These calculated values have been blurred a little, so none is exact

Calculations on Sn on Zn's site next to a vacancy of O in wurtzite ZnO (P63mc) with approximate HSE06 hybrid DFT (remark: Sn_Zn–v_O(+4) may not be converged) yield a complex binding energy (positive = bound) for Sn_{Zn}[2+] + V_{O}[2+] ⇌ (Sn_{Zn}-V_{O})[4+] of -2.43 eV.